Calculated results with some random noise added

approximate HSE predicts that N_{i}-N_{i} in baddeleyite-type hafnium(IV) oxide has a transition level ε(-/0) measured from the VBM of 2.88 eV.